Rough figures, taken from calculations and perturbed at random

β-Ga2O3 [C2/m], Hf on Ga's site next to a vacancy of O
functional: approximate HSE06
remark: Hf_Ga–v_O(+3) has rearranged away from the named sites
ε(+3/+1) referenced to the valence band edge: 2.21 eV

bixbyite Sc2O3, Mg on Sc's site next to a vacancy of Sc
functional: approximate HSE06
binding energy (positive if they attract) (between neutral defects): 1.01 eV

diamond cubic Si [Fd-3m], N atom occupying a Si site beside an Au_Si substitution
functional: approximate HSE06
Fermi-level-dependent binding energy at the valence band's top: 1.5 eV

zinc-blende GaAs, C on As's site next to Ga on As's site
functional: approximate HSE06
position of the -2/-3 level above the VBM: 1.4 eV

SiC [P63mc], interstitial lanthanum diffusion, 4H, charge +3
functional: approximate HSE06
kinetic barrier to long-range diffusion (within the (0 0 1) plane): 2.64 eV

wurtzite AlN, vacancy of Al next to a vacancy of N
functional: approximate HSE06
energy of the +2/+1 transition above the valence band top: 1.23 eV

wurtzite GaN [P63mc], C_Ga-V_Ga complex
functional: approximate HSE06
binding energy for C_Ga(+1) + v_Ga(-1) → C_Ga–v_Ga(0): 2.08 eV

bixbyite In2O3, Si_In-Si_In complex
functional: approximate HSE06
binding energy for E_F pinned at the host's own trapped hole's level: 0.8 eV

C, interstitial S atoms [0], diamond-cubic
functional: approximate r2SCAN
migration barrier (in all three dimensions): 4.46 eV

ZnS, Be(Zn) diffusing via V(Zn) [-2], zinc-blende
functional: approximate r2SCAN
energy barrier for diffusion (excluding formation) (in all three dimensions): 1.26 eV

polar orthorhombic HfO2, Mg on the Hf site next to Sc on the Hf site
functional: approximate HSE06
ε(0/-1) referenced to the valence band edge: 1.05 eV

rutile TiO2 [P42/mnm], Mg_Ti-H_i complex
functional: approximate HSE06
remark: sensitive to the host's soft mode; the host may rearrange around Mg_Ti–H_i(+1)
binding energy (attraction positive) for Mg_Ti(0) + H_i(+1) → Mg_Ti–H_i(+1): -0.07 eV

Hf0.5Zr0.5O2 in hafnia's polar orthorhombic form, with Hf and Zr in alternate (001) planes, Sc on Hf's site next to Ta on Hf's site
functional: approximate HSE06
remark: some electrons of Sc_Hf–Ta_Hf(-4) may be the host's own
transition level above valence band (-1/-4): 5.51 eV

θ-Al2O3, Hf_Al substitutional defect directly beside a vacancy on the Al sublattice
functional: approximate HSE06
distance of the 0/-1 level below the conduction band: 5.16 eV

zinc-blende ZnSe, Hf interstitial carrying total charge +2
functional: approximate HSE06
rate-limiting migration barrier (in all three dimensions): 0.49 eV

rutile GeO2, +3 state of diffusing La interstitials
functional: approximate r2SCAN
remark: r2SCAN's barrier changed by -0.31 eV from the smaller supercell to the larger, so it may not be converged in the cell's size; In r2SCAN a form with the displaced host atom further from the guest, or the host further rearranged, lies up to 0.1 eV below the lowest compact form
long-range migration barrier (in all three dimensions): 1.97 eV

cubic BAs [F-43m], complex of beryllium at a boron site and silicon at a boron site
functional: approximate HSE06
binding energy (positive if they attract) (between neutral defects): 2.44 eV

α-quartz SiO2, complex of Ge substituting for Si and a Hf_Si substitution
functional: approximate HSE06
equilibrium binding energy at the valence band's top: -0.05 eV

AlAs [F-43m], migration of interstitial Mg, zinc-blende, charge +2
functional: approximate r2SCAN
rate-limiting migration barrier (in all three dimensions): 0.9 eV

ZnTe [F-43m], Zn-site Mg with an adjacent Zn vacancy, q = -2, zinc-blende
functional: approximate HSE06
diffusion barrier (in all three dimensions): 1.19 eV

baddeleyite (ZrO2), N on O's site next to Ti on Zr's site
functional: approximate HSE06
+2/-1 thermodynamic level (from VBM): 2.12 eV

In0.5Ga0.5As, with In and Ga in alternate (001) planes (the real alloy is mostly random), Li in interstitial configuration with charge +1
functional: approximate HSE06
migration barrier (within the (0 0 1) plane): 0.37 eV

2H-MoS2, C on S's site next to F on S's site
functional: approximate HSE06
remark: at or just beyond a band edge in HSE06
transition level above valence band (-2/-3): 1.19 eV

β-Si3N4 [P63/m], C occupying one N site next to the Mg-on-Si substitution
functional: approximate HSE06
remark: C_N–Mg_Si can rearrange into a lower defect
ε(+1/0) measured down from the conduction band edge: 5.25 eV